# Neural-network predictions for materials that may not exist (not calculations)

HNO3 [P6522] by ML-HSE06 => birefringence Δn 0.245